These calculated values have been blurred a little, so none is exact.

Entry for V(Cu)-mediated Ta(Cu) diffusion in copper (Fm-3m, fcc): approximate r²SCAN maximum saddle-point energy of jumps in which the solute moves = about 0.65 eV.
This section concerns Bi replacing Ge or Si at the interface between Si0.5Ge0.5 and the Si(111) substrate (0.65×10¹⁴ per cm²) (remark: the alloy is an ordered stand-in), whose impurity energy at the interface relative to the Si interior in approximate r²SCAN is about 0.01 eV.
For the Eb for Be(B) (q = -1) + V(B) (q = 0) → (Be(B)-V(B)) (q = -1) (positive if bound) for the Be–vacancy complex (Be(B)–V(B)) in c-boron monoarsenide, the approximate HSE value is about 0.43 eV.
Within the approximate r2SCAN+rVV10 with HSE06 band edges approximation, the valence band discontinuity ΔEv (positive if higher in the film) for monoclinic YTaO4(010) grown on fluorite CaF2(111) takes the value about 1.38 eV.
Modelling Zr5Te4 on a 4H-SiC(0001) substrate (remark: this method failed its lab check) with approximate r2SCAN with HSE06 band edges, one finds that the Schottky barrier Φp is about 1.83 eV.
[approximate r2SCAN (VASP, relaxed)] The ΔE_seg (bulk reference) for B for Ge in plane 1 (site 6, with 1 Ti, 1 Ge and 2 Si as neighbours) at a contact of amorphous Ti0.50(Si,Ge)0.50 on Si0.5Ge0.5, wide sample 6 is 0.40 eV.
In approximate HSE06 + SOC, the conduction band discontinuity ΔEc (positive if higher in the second layer) associated with In0.25Al0.75As0.4375P0.5625/GaAs on GaAs(001) is about -0.1 eV.
